A fitted model's guesses for known or invented materials (not first-principles results)

## BaCaSn2 in P21/m, (012) surface plane
ML-RPBE results
COOH adsorption energy (RPBE): -1.11 eV

## RaLa2F8 in C2/m
ML-hybrid DFT (HSE06) results
predicted bandgap energy: 9.04 eV

## Ge24Se16Te60 glass
ML-r2SCAN+rVV10 results
remark: a learned potential made the glass
per-atom formation energy: 0.02 eV/atom

## Al14Cl2Li10O25 in F23
ML-DFT (r2SCAN) results
remark: without LO-TO splitting
highest optical phonon frequency at Γ: 881 cm^-1

## Zn5Sb2 in Ibam, Sb and Zn on each other's sites, charge: 0
ML-DFT (r2SCAN) results
total energy change on exchanging the positions of two nearby atoms: 1.21 eV

## CdCu2GeS2Se2 in C2, N_{S} defect, under the most favorable growth conditions for the defect
ML-r2SCAN with HSE06 band edges results
remark: further charges may be stable
defect formation energy E^f for a mid-gap Fermi level: 2.60 eV

## In2Te5Zn4 in I41/amd, (110) surface plane
ML-r2SCAN+rVV10 results
surface formation energy: 0.38 J/m2

## Pd in Fm-3m, dilute As solute
ML-DFT (r2SCAN) results
solution enthalpy referenced to the pure solute element: -0.95 eV

## amorphous Zn58Mo28Zr14 oxide
ML-DFT (r2SCAN) results
remark: a learned potential made the glass
static dielectric constant ε0: 15.7

## SrCuS2 in Cmcm
ML-DFT (r2SCAN) results
shear modulus: 23.7 GPa

## As4CaFeNi2 in F-43m
ML-DFT (r2SCAN) results
shear modulus: 21.8 GPa

## β-(In0.125Ga0.875)2O3–β-AlIn0.25Ga0.75O3 heterointerface grown on β-Al0.5Ga1.5O3(001)
an ML model of a dielectric-dependent hybrid with spin–orbit coupling results
remark: this method failed a lab check
valence band offset ΔEv (positive if lower in the second layer): 0.16 eV

## monolayer PtSe2 on Pd(110)
ML-r2SCAN+rVV10 with HSE06 band edges results
remark: this method failed a lab check
n-type barrier height: 1.11 eV

## Si0.58La0.36Y0.06O1.79 glass
ML-DFT (r2SCAN) results
remark: a learned potential made the glass
ΔE_form: -3.29 eV/atom

## Sn0.6Si0.29Ga0.11O1.945 glass
ML-r2SCAN+rVV10 results
remark: a learned potential made the glass
per-atom formation energy: -2.07 eV/atom

## InAsP (P fraction 0.8125)–In0.5Al0.5As0.25P0.75 heterointerface grown on InP(001)
ML-HSE06 with spin–orbit coupling results
remark: this method failed a lab check
conduction band offset ΔEc (positive if lower in the first layer): 0.52 eV